Machine-learning estimates, not calculations

ML-predicted r2SCAN+rVV10 run on Cmcm NbB(111) on Pnma Cr3C2(001) finished: W_sep = 4.85 J/m2
ML-predicted r2SCAN+rVV10 run on CoB(001)/CsCuO(010) (remark: this method failed a lab check: work of separation) finished: W_sep = 0.8 J/m2
ML-predicted r2SCAN+rVV10 run on Ru5Si3(100)/HgIn(10-14) finished: W_sep = 2.59 J/m2
ML-predicted r2SCAN+rVV10 run on Fd-3m ZrMo2(110) on R-3m NaInS2(10-14) (remark: this method failed a lab check: work of separation) finished: W_sep = 2.17 J/m2
ML-predicted r2SCAN+rVV10 run on NbPd3(112)/W5Si3(110) finished: W_sep = 4.24 J/m2
ML-predicted r2SCAN+rVV10 run on Pm-3m BaNbO3(110) on Pnma Sb2Se3(100) (remark: this method failed a lab check: work of separation) finished: W_sep = 0.85 J/m2
ML-predicted r2SCAN+rVV10 run on Ag(110)/hexagonal CdSe(0001)A (remark: this method failed a lab check: work of separation) finished: W_sep = 0.96 J/m2
ML-predicted r2SCAN+rVV10 run on Pnma SrRuO3(010) on I4/mmm Sr2ZnN2(001) (remark: this method failed a lab check: work of separation) finished: W_sep = 3.68 J/m2
ML-predicted r2SCAN+rVV10 run on rhombohedral MoS2(0001)/RuGa2(001) finished: W_sep = 0.73 J/m2
ML-predicted r2SCAN+rVV10 run on OsSb2(010)/SnS2(0001) finished: W_sep = 0.29 J/m2
ML-predicted r2SCAN+rVV10 run on R-3m LiPb(11-20) on I41/amd MoB(001) finished: W_sep = 1.88 J/m2
ML-predicted r2SCAN+rVV10 run on P6/mmm LaCu2(10-10) on P4/nmm ZrS(001) finished: W_sep = 1.33 J/m2
ML-predicted r2SCAN+rVV10 run on Rb2O(111)/BaZnOS(011) finished: W_sep = 0.64 J/m2
ML-predicted r2SCAN+rVV10 run on Ca(001) coating on δ-MoN-structured MoN(10−10) (remark: this method has passed no lab check, and failed one on pairs that react) finished: W_sep = 2.24 J/m2
ML-predicted r2SCAN+rVV10 run on Im-3m V(110) on I4/mmm TaNi2(110) finished: W_sep = 4.94 J/m2
ML-predicted r2SCAN+rVV10 run on BaPd(111)/Lu(10-10) finished: W_sep = 1.97 J/m2